Surrogate-model predictions

At the estimated r2SCAN+rVV10 level, K<sub>2</sub>SnCl<sub>6</sub> (110) [Fm-3m] on Rb<sub>2</sub>TeCl<sub>6</sub> (110) [Fm-3m] shows a work of separation per unit area of 0.34 J/m^2. At the estimated r2SCAN+rVV10 level, LaCd (110) [Pm-3m] on Sb (0001) [R-3m] shows a work of separation per unit area of 1.21 J/m^2. At the estimated r2SCAN+rVV10 level, Mo<sub>3</sub>Ge (100) [Pm-3n] on ZrTe<sub>2</sub> (0001) [P-3m1] shows a work of separation per unit area of 1.69 J/m^2. According to estimated r2SCAN+rVV10, P63/mcm Sc5Ge3(10-10) on Pnma BiCuS2(001) (remark: this method failed a lab check: work of separation) has a work of separation per unit area of 3.12 J/m^2. According to estimated r2SCAN+rVV10, P6422 TaSi2(10-10) on Fm-3m Pd(100) has a work of separation per unit area of 4.42 J/m^2. According to estimated r2SCAN+rVV10, Nb<sub>3</sub>Sn (110) [Pm-3n] on TiNiSn (110) [F-43m] (remark: this method failed a lab check: work of separation) has a work of separation per unit area of 3.78 J/m^2. At the estimated r2SCAN+rVV10 level, ScPt (110) [Pm-3m] on Cu<sub>3</sub>Al (100) [Pmmn] shows a work of separation per unit area of 2.87 J/m^2. According to estimated r2SCAN+rVV10, YPt<sub>3</sub> (111) [Pm-3m] on Na<sub>3</sub>As (10-10) [P6<sub>3</sub>/mmc] (remark: this method failed a lab check: work of separation) has a work of separation per unit area of 1.27 J/m^2. According to estimated r2SCAN+rVV10, RuAl (110)/Mg-terminated MgB<sub>2</sub> (0001) (aluminium diboride structure) (remark: this method has passed no lab check, and failed one on pairs that react) has an interface separation energy of 3.16 J/m^2. According to estimated r2SCAN+rVV10, Ti<sub>2</sub>GaN (0001) [P6<sub>3</sub>/mmc] on B<sub>6</sub>P (0001) [R-3m] (remark: this method failed a lab check: work of separation) has a work of separation per unit area of 5.79 J/m^2. At the estimated r2SCAN+rVV10 level, Ni (111) [Fm-3m] on InGaAs<sub>2</sub> (100) [P-4m2] [zincblende (110)] (remark: this method failed a lab check: work of separation) shows a work of separation per unit area of 2.2 J/m^2. According to estimated r2SCAN+rVV10, Tl (0001)/LaOCl (001) (matlockite structure) (remark: this method failed a lab check: a work of adhesion's change between two substrates) has an interface separation energy of 0.34 J/m^2. At the estimated r2SCAN+rVV10 level, Ba<sub>2</sub>BiSbO<sub>6</sub> (01-12) [R-3] on ZnGa<sub>2</sub>Te<sub>4</sub> (100) [I-4] shows a work of separation per unit area of 0.4 J/m^2. At the estimated r2SCAN+rVV10 level, Fe (110) [Im-3m] on CaMg<sub>2</sub>Bi<sub>2</sub> (0001) [P-3m1] (remark: this method failed a lab check: work of separation) shows a work of separation per unit area of 1.76 J/m^2. According to estimated r2SCAN+rVV10, Hf (10-10) [P6<sub>3</sub>/mmc] on Ag<sub>2</sub>GeS<sub>3</sub> (100) [Cmc2<sub>1</sub>] (remark: this method failed a lab check: work of separation) has a work of separation per unit area of 2.94 J/m^2. According to estimated r2SCAN+rVV10, AlTi<sub>4</sub>N<sub>3</sub> (0001) [P6<sub>3</sub>/mmc] on InGaN<sub>2</sub> (100) [Pmc2<sub>1</sub>] [wurtzite (11-20)] (remark: this method failed a lab check: work of separation) has a work of separation per unit area of 3.86 J/m^2. According to estimated r2SCAN+rVV10, YSi<sub>2</sub> (101) [I4<sub>1</sub>/amd] on La<sub>2</sub>BiO<sub>2</sub> (101) [I4/mmm] has a work of separation per unit area of 1.84 J/m^2. According to estimated r2SCAN+rVV10, NbN (100) [Fm-3m] on ThN (100) [Fm-3m] has a work of separation per unit area of 2.44 J/m^2. At the estimated r2SCAN+rVV10 level, CuZn (110)/CaWO<sub>4</sub> (001) (scheelite structure) (remark: this method failed a lab check: a work of adhesion's change between two substrates) shows an interface separation energy of 0.44 J/m^2. At the estimated r2SCAN+rVV10 level, Pm-3m SrMg(111) on Fm-3m PtIn2(111) shows a work of separation per unit area of 1.84 J/m^2. At the estimated r2SCAN+rVV10 level, Hf (10-10) [P6<sub>3</sub>/mmc] on Nb<sub>2</sub>Se<sub>3</sub> (10-1) [P2<sub>1</sub>/m] shows a work of separation per unit area of 2.27 J/m^2. According to estimated r2SCAN+rVV10, FeRh (110) [Pm-3m] on Mo<sub>3</sub>Te<sub>4</sub> (01-12) [R-3] has a work of separation per unit area of 1.21 J/m^2. At the estimated r2SCAN+rVV10 level, Tl(0001) on NaCl(110) (rock salt structure) (remark: this method failed a lab check: a work of adhesion's change between two substrates) shows an interface separation energy of 0.35 J/m^2. According to estimated r2SCAN+rVV10, Ag<sub>2</sub>F (10-10) [P-3m1] on Al (111) [Fm-3m] has a work of separation per unit area of 2.27 J/m^2. At the estimated r2SCAN+rVV10 level, Pbam Pb3O4(100) on Pnma Sr3SiO(100) shows a work of separation per unit area of 1.77 J/m^2. According to estimated r2SCAN+rVV10, ScPdSb (110) [F-43m] on TlCl (110) [Pm-3m] has a work of separation per unit area of 1.12 J/m^2. At the estimated r2SCAN+rVV10 level, Ba (110)/ZnAl<sub>2</sub>O<sub>4</sub> (001) (spinel structure) (remark: this method failed a lab check: a work of adhesion's change between two substrates) shows an interface separation energy of 1.46 J/m^2. At the estimated r2SCAN+rVV10 level, Au (111) [Fm-3m] on ZrNi<sub>3</sub> (10-11) [P6<sub>3</sub>/mmc] shows a work of separation per unit area of 3.36 J/m^2. According to estimated r2SCAN+rVV10, Ca<sub>4</sub>As<sub>2</sub>O (101) [I4/mmm] on OsAl<sub>2</sub> (110) [I4/mmm] has a work of separation per unit area of 1.64 J/m^2. At the estimated r2SCAN+rVV10 level, YGe<sub>3</sub> (010) [Cmcm] on Ca (111) [Fm-3m] shows a work of separation per unit area of 2.22 J/m^2. According to estimated r2SCAN+rVV10, Nb<sub>3</sub>Te<sub>4</sub> (10-10) [P6<sub>3</sub>/m] on NaN<sub>3</sub> (01-12) [R-3m] (remark: this method failed a lab check: work of separation) has a work of separation per unit area of 0.71 J/m^2. At the estimated r2SCAN+rVV10 level, HfZrO<sub>4</sub> (001) [P-1] [baddeleyite (001)] on KLaO<sub>2</sub> (10-14) [R-3m] shows a work of separation per unit area of 1.63 J/m^2.